Machine-learning estimates for possibly hypothetical materials.

With ML-DFT (r2SCAN), we obtain for Sc4Ru5Ni in P4/mmm, #123 an elastic constant (C33) of 267 GPa.
With ML-DFT (r2SCAN), we obtain for CsAg3Se2 in C2/m, #12 a hole density of states mass of 1.82 m_e.